# Estimates from a network trained on simulations for known or invented materials (not simulated directly)

Q: What does ML-r2SCAN+rVV10 on a learned potential's paths give for N_i diffusion in Pb3Bi2N6 (R-3m, rhombohedral) (path: the easiest)?
A: The migration barrier is 1.35 eV.

Task: estimate the ML-r2SCAN on a learned potential's paths result for Th_i diffusion in ThCN (C2/m, monoclinic) (ion charge: 3, path: the easiest).
Answer: migration barrier 1.45 eV

Q: What does ML-r2SCAN on a learned potential's paths give for La vacancy (V_La) diffusion in LaSnGe (Cmcm, orthorhombic) (path: the easiest)?
A: The migration barrier is 1.69 eV.

Task: estimate the ML-HSE06 on a learned potential's paths result for Cu migration by the vacancy mechanism in Cu3ScO6 (Cmmm) (charge: 2, path: the easiest).
Answer: migration barrier 1.38 eV

Task: estimate the ML-r2SCAN on a learned potential's paths result for Ga migration by the vacancy mechanism in Ga4SiC4 (P63mc) (charge: 3, path: the easiest).
Answer: migration barrier 1.32 eV

Q: What does ML-HSE06 on a learned potential's paths give for S_i diffusion in Cu2CdAl3PS5 (P63/mcm, hexagonal) (path: the easiest)?
A: The migration barrier is 0.76 eV.

Q: What does ML-r2SCAN on a learned potential's paths give for O vacancy (V_O) diffusion in SrNb2O6 (Pbam, orthorhombic) (ion charge: -2, path: the easiest)?
A: The migration barrier is 0.58 eV.

Q: What does ML-HSE06 on a learned potential's paths give for Ge vacancy (V_Ge) diffusion in Bi2GeS5 (Pbca, orthorhombic) (ion charge: 1, path: the easiest)?
A: The migration barrier is 1.26 eV.

Task: estimate the ML-HSE06 on a learned potential's paths result for O vacancy (V_O) diffusion in Rb3K(SeO3)2 (P-3m1, trigonal) (ion charge: -2, path: the easiest).
Answer: migration barrier 0.51 eV

Q: What does ML-r2SCAN on a learned potential's paths give for Ir vacancy (V_Ir) diffusion in Fe3Ir5 (Cmmm, orthorhombic) (path: the easiest)?
A: The migration barrier is 2.18 eV.

Task: estimate the ML-r2SCAN on a learned potential's paths result for Ga migration by the interstitial mechanism in Pd6Ga2O9 (F222) (charge: 4, path: the easiest).
Answer: migration barrier 0.95 eV

Task: estimate the ML-r2SCAN on a learned potential's paths result for Pt_i diffusion in CoPt2 (Fm-3m, cubic) (path: the easiest).
Answer: migration barrier 0.63 eV

Task: estimate the ML-HSE06 on a learned potential's paths result for Ba vacancy (V_Ba) diffusion in Ba3BeO4 (Cm, monoclinic) (ion charge: 2, path: the easiest).
Answer: migration barrier 0.89 eV

Q: What does ML-r2SCAN on a learned potential's paths give for Sb_i diffusion in NiSb2 (Fm-3m, cubic) (path: the easiest)?
A: The migration barrier is 0.39 eV.

Q: What does ML-r2SCAN on a learned potential's paths give for S_i diffusion in MgBe3S4 (R3m, rhombohedral) (path: the easiest)?
A: The migration barrier is 0.37 eV.

Task: estimate the ML-HSE06 on a learned potential's paths result for Se_i diffusion in Ag2B2Se3S (C2, monoclinic) (ion charge: 1, path: the easiest).
Answer: migration barrier 0.28 eV

Q: What does ML-r2SCAN on a learned potential's paths give for Ca migration by the interstitial mechanism in Ca3Si2 (P4/mbm) (path: the easiest)?
A: The migration barrier is 0.05 eV.

Q: What does ML-r2SCAN on a learned potential's paths give for Al_i diffusion in Al4AsP3 (P-43m, cubic) (ion charge: 3, path: the easiest)?
A: The migration barrier is 1.30 eV.

Task: estimate the ML-HSE06 on a learned potential's paths result for O vacancy (V_O) diffusion in K2TlPuO6 (Fm-3m, cubic) (ion charge: -2, path: the easiest).
Answer: migration barrier 0.70 eV

Q: What does ML-HSE06 on a learned potential's paths give for Fe_i diffusion in CsFe(O2)2 (I41/a, tetragonal) (ion charge: 1, path: the easiest)?
A: The migration barrier is 0.91 eV.

Q: What does ML-r2SCAN on a learned potential's paths give for N migration by the vacancy mechanism in Hf3VN4 (Pm-3m) (path: the easiest)?
A: The migration barrier is 3.20 eV.

Q: What does ML-HSE06 on a learned potential's paths give for Mg_i diffusion in Mg3In2O6 (I4/mmm, tetragonal) (ion charge: 2, path: the easiest)?
A: The migration barrier is 0.94 eV.

Task: estimate the ML-r2SCAN on a learned potential's paths result for Ru migration by the vacancy mechanism in Y3Ru14Rh4 (Imm2) (path: the easiest).
Answer: migration barrier 1.72 eV

Q: What does ML-r2SCAN on a learned potential's paths give for Ca vacancy (V_Ca) diffusion in brownmillerite-type Ca2Al2O5 (ion charge: 2, path: the easiest)?
A: The migration barrier is 1.75 eV.

Task: estimate the ML-r2SCAN on a learned potential's paths result for Mn vacancy (V_Mn) diffusion in Hf3Mn8 (C2/m, monoclinic) (path: the easiest).
Answer: migration barrier 1.02 eV

Task: estimate the ML-r2SCAN on a learned potential's paths result for Hf_i diffusion in Y2Hf2O7 (Fd-3m, cubic) (ion charge: 2, path: the easiest).
Answer: migration barrier 2.07 eV

Task: estimate the ML-r2SCAN on a learned potential's paths result for Li migration by the vacancy mechanism in Li3NbO4 (C2/c) (charge: 1, path: the easiest).
Answer: migration barrier 0.53 eV

Q: What does ML-HSE06 on a learned potential's paths give for Ba_i diffusion in Ba5NbN5 (Pbcm, orthorhombic) (ion charge: 2, path: the easiest)?
A: The migration barrier is 0.32 eV.

Q: What does ML-HSE06 on a learned potential's paths give for Mg vacancy (V_Mg) diffusion in MgP2 (C2/c, monoclinic) (ion charge: 2, path: the easiest)?
A: The migration barrier is 0.84 eV.

Q: What does ML-r2SCAN on a learned potential's paths give for Na_i diffusion in Na4Ag2SbP (Amm2, orthorhombic) (ion charge: 3, path: the easiest)?
A: The migration barrier is 0.16 eV.

Q: What does ML-r2SCAN+rVV10 on a learned potential's paths give for Ge migration by the interstitial mechanism in KAuGeS3 (P21/c) (charge: 1, path: the easiest)?
A: The migration barrier is 0.57 eV.

Q: What does ML-r2SCAN on a learned potential's paths give for Pb vacancy (V_Pb) diffusion in PbHfO3 (Amm2, orthorhombic) (ion charge: 2, path: the easiest)?
A: The migration barrier is 3.11 eV.